Rough figures, taken from calculations and perturbed at random

A hydrogen–hydrogen defect pair (H_i–H_i) in zinc-blende BN was studied in approximate HSE06 hybrid DFT, where its binding energy Eb (energy released on pairing) for neutral pair from neutral constituents equals 3.33 eV.
Sc on Hf's site next to a vacancy of O in monoclinic HfO2 (P21/c) was studied in approximate HSE06 hybrid DFT, where its ε(2+/+) − Ev equals 0.23 eV.
Within approximate r2SCAN meta-GGA, diffusion of boron-site zinc via boron vacancies in zinc blende boron arsenide (net charge -4) (remark: The guest and the vacancy have formal charges of one sign, so they may repel, and be kept together only by the definition; In r2SCAN a form with the empty site further from the guest, or the host further rearranged, lies up to 0.2 eV below the lowest compact form; The r2SCAN search in 216 sites also met a path whose top is at only about 3.1 eV) is found to have a 3D migration barrier of 3.54 eV.
C on N's site next to interstitial Ga in wurtzite GaN (P63mc) was studied in approximate HSE06 hybrid DFT, where its Ec − ε(2+/0) equals 0.89 eV.
A vacancy–vacancy defect pair (V_Al–V_N) in wurtzite AlN (P6_3mc, hexagonal) was studied in approximate HSE06 hybrid DFT (remark: v_Al can rearrange into a lower defect), where its binding energy Eb (energy released on pairing) for (V_Al-V_N)^{2+} formed from V_Al^{+} + V_N^{+} equals 2.93 eV.
Li_i migration in orthorhombic Si2N2O (q=+1) was studied in approximate r2SCAN meta-GGA, where its migration barrier along [0 0 1] equals 0.04 eV.
Mg_i migration in zinc-blende AlAs (q=+2) was studied in approximate r2SCAN meta-GGA, where its 3D migration barrier equals 1.54 eV.
A vacancy–oxygen defect pair (V_Ge–O_i) in zinc-blende Si0.5Ge0.5 (ordered alloy) was studied in approximate HSE06 hybrid DFT (remark: the host may rearrange around v_Ge–O_i(-1); v_Ge–O_i(-2) can rearrange into a lower defect; the host may rearrange around v_Ge–O_i(-2); v_Ge–O_i can rearrange into a lower defect), where its Ec − ε(-/2-) equals 0.78 eV.
Cl on O's site next to a vacancy of Al in alpha-Al2O3 (R-3c) was studied in approximate HSE06 hybrid DFT (remark: Cl_O–v_Al(+2) can rearrange into a lower defect; Cl_O–v_Al can rearrange into a lower defect; the host may rearrange around v_Al(+1); v_Al can rearrange into a lower defect), where its binding energy Eb (energy released on pairing) for (Cl_O-V_Al)^{2+} formed from Cl_O^{+} + V_Al^{+} equals 2.89 eV.
Within approximate HSE06 hybrid DFT, Ta on Hf's site next to a vacancy of O in HfZrO4 (Pc) (an ordered alloy) is found to have an ε(0/-) − Ev of 4.91 eV.
A magnesium–lithium defect pair (Mg_Ga–Li_i) in zinc-blende GaAs was studied in approximate HSE06 hybrid DFT, where its binding energy Eb (energy released on pairing) for neutral pair from neutral constituents equals 0.97 eV.
Within approximate HSE06 hybrid DFT, an oxygen–vacancy defect pair (O_C–V_C) in cubic diamond (C) is found to have an ε(+/0) − Ev of 2.11 eV.